Rough figures, taken from calculations and perturbed at random

* zinc-blende ZnTe, vacancy of Te next to interstitial H: approximate HSE06 (remark: the host may rearrange around v_Te–H_i(-1); v_Te–H_i can rearrange into a lower defect) location of ε(+1/-1) above the valence band edge 1 eV
* 4H-SiC (P63mc), nearest-neighbor pair of a Mg_Si substitution and a Be_Si substitution: approximate HSE06 (remark: Be_Si–Mg_Si(-4) may not be converged) E(-3/-4) − E_VBM 2.44 eV
* h-BN (P63/mmc), nearest-neighbour configuration of a vacancy on the B sublattice and a single Be atom replacing B: approximate HSE06 (remark: Be_B–v_B(-3) may not be converged; Be_B–v_B(-4) may not be converged; Be_B–v_B can rearrange into a lower defect) distance of the -3/-4 level below the conduction band 0.5 eV
* wurtzite GaN (P63mc), nearest-neighbour configuration of Ca on the Ga sublattice and one In atom in place of a host Ga atom: approximate HSE06 pair binding energy (Ca_Ga(-1) + In_Ga(0) → Ca_Ga–In_Ga(-1)) 0.25 eV